At the ML-HSE06, on the structure from r²SCAN+U level, triclinic VW₇(P₂O₇)₈ (P1̄, no. 2) shows an ε_inf of 3.09.
According to ML-r²SCAN+rVV10, rhombohedral Ba₂Nb₃Sn (R3̄m, no. 166) has a ΔE_f of 0.05 eV/atom.
According to an ML model of the study of adsorption in HSE06+D4 (starting from r²SCAN+rVV10's structures), the (10-11) surface of NbSe (P-6m2) has a hydrogen adsorption energy E_ads at the HSE06-D4 level of -0.89 eV.
At the ML-DFT (r2SCAN) level, amorphous SiLaOxNy (Si:La = 53:47, O:N = 92:8) (remark: a learned potential made the glass) shows a ΔE_f of -3.18 eV/atom.
According to ML-DFT (r2SCAN), triclinic VCr₄Fe₁₄(11̄0) (P1̄, no. 2) has a γ_surf of 2.60 J/m^2.
At the ML-DFT (r2SCAN) level, Pd2Ti4N3 (P-3m1) shows a bulk modulus B_0 of 221 GPa.
At the ML-DFT (r2SCAN) level, V_Ta⁰ in tetragonal MoTa₄In₂P (I4/mcm, no. 140) (Ta-rich) shows an E_form of 1.64 eV.
According to ML-r²SCAN+rVV10, R-3c Ni3C(01-12) on R-3m KNdS2(0001) (remark: this method failed a lab check) has a work of separation per unit area of 0.49 J/m^2.
At the ML-r²SCANh level, C9H8O2S (P21) shows a total (electronic + ionic) dielectric constant of 3.79.
According to ML-DFT (r2SCAN), orthorhombic Ba₁₁Mg₉Al₄ (Cmmm, no. 65) has a ΔE_f of -0.08 eV/atom.
According to ML-r²SCAN with HSE06 band edges, Mg_Ga in tetragonal ordered Ga₀.₅Al₀.₅P (I4̄2d, no. 122) (remark: further charges may be stable) has a (+/0) thermodynamic transition level above the valence band edge of 0.01 eV.
At the ML-r²SCAN with HSE06 band edges level, a Ti₃Pt₅ contact on InAlAs₂(110) (remark: this method failed a lab check) shows an n-SBH of 0.50 eV.